Output of a DFT surrogate for real and hypothetical materials (not simulated directly)

Calculations on a Cl-on-O substitution (Cl_O) in tetragonal CaWO4 with ML-r2SCAN with HSE06 band edges (remark: further charges may be stable) yield a (+1/0) thermodynamic transition level above the valence band edge of 3.8 eV. With ML-r2SCAN, we obtain for TiOF (Pmn21) an elastic shear modulus of 68 GPa. With ML-r2SCAN+rVV10, we obtain for C17H14FeO3 (P-1, No. 2) a formation energy from the elements of -0.1 eV atom⁻¹. Calculations on the (100) surface of YbSb7Al7SiAs16 (C2) with ML-r2SCAN yield a surface energy of 0.5 J/m^2. Calculations on the Hf3Zr7Re5W3Au3 (10-2) surface (P2/m, No. 10) with ML-r2SCAN yield a surface energy of 2.5 J/m^2. Calculations on antisite Rh on the Hg sublattice (Rh_Hg) in HgRh2Se4 (Fd-3m, No. 227) with ML-DD-RSH-CAM (remark: further charges may be stable) yield a (+1/0) thermodynamic transition level above the valence band edge of 0.4 eV. Calculations on Y2Zn4HfO4S5 (P-4m2, No. 115) with ML-r2SCAN yield a formation energy from the elements of -2.2 eV atom⁻¹. With ML-r2SCAN, we obtain for Ag2CdGeTeS3 (P212121) (remark: without LO-TO splitting) a highest optical phonon frequency at Γ of 365 cm^-1. With ML-r2SCAN+rVV10 with HSE06 band edges, we obtain for the Ga(010)–scheelite-structured SrMoO4(112) interface a barrier height Φ_Bn of 0.9 eV. With ML-r2SCAN, we obtain for the Ca6Ru3Se14 (10-12) surface (P3, No. 143) a surface energy of 0.4 J/m^2. With ML-r2SCAN+rVV10 with HSE06 band edges, we obtain for the NaInSe2(10-14)/Cs2Se3(010) heterojunction a valence band offset of NaInSe2 with respect to Cs2Se3 of -0.6 eV. With ML-r2SCAN with HSE06 band edges, we obtain for a N-on-O substitution (N_O) in zinc-blende ZnO (remark: further charges may be stable) a (+1/0) thermodynamic transition level above the valence band edge of 0.6 eV. Calculations on an O-on-F substitution (O_F) in cubic CaF2 with ML-HSE06 (remark: further charges may be stable) yield a (0/-1) thermodynamic transition level above the valence band edge of 4.3 eV. Calculations on Co on Mg's site in Cu2MgSiSe3S (Cm) with ML-HSE06 (remark: further charges may be stable) yield a (0/-1) thermodynamic transition level above the valence band edge of 1.6 eV. With ML-r2SCAN+rVV10 with HSE06 band edges, we obtain for SnSe(100) (Pnma) with a Zr(0001) overlayer (remark: this method failed a lab check) a barrier height Φ_Bn of 0.1 eV. Calculations on BiRu6O8(PO4) (F-43m, No. 216) with ML-r2SCAN+U yield a predicted bandgap of 0.3 eV.